Surrogate-model predictions

HfSiO4, P(O) diffusing via V(O) in the 0 charge state, zircon-type by estimated r2SCAN => migration barrier 3.24 eV
α-GaN, nearest-neighbor pair of Sc replacing a Ga atom and substitutional P on the Ga sublattice by estimated HSE06 => energy released by the reaction P_Ga(0) + Sc_Ga(0) → P_Ga–Sc_Ga(0) 0.42 eV
fluorite CaF2, La substituting for Ca and Lu occupying one Ca site side by side by ML-HSE06 (remark: shallow levels aren't counted) => transition level above valence band (0/-1) 9.36 eV
polar orthorhombic HfO2 in Pca21, As in place of one Hf atom next to a missing O atom by surrogate HSE06 (remark: shallow levels aren't counted) => E(+3/+1) − E_VBM 2.84 eV
SiC in #216, interstitial vanadium diffusion, 3C, 3+ charge state by ML-DFT (r2SCAN) => migration barrier 2.89 eV
α-Al2O3 in R-3c, Be at an Al site next to the Al vacancy by surrogate HSE06 => association energy for Be_Al(0) + v_Al(+1) → Be_Al–v_Al(+1) 1.05 eV
Hf0.5Zr0.5O2 in hafnia's polar orthorhombic form, with Hf and Zr in alternate (001) planes, S atom occupying an O site beside B in place of one Zr atom by surrogate HSE06 => binding energy with pair and constituents neutral 2.69 eV
TiO2 in P42/mnm, Fe_int, q = +3, rutile by surrogate r2SCAN => kinetic barrier to long-range diffusion 0.78 eV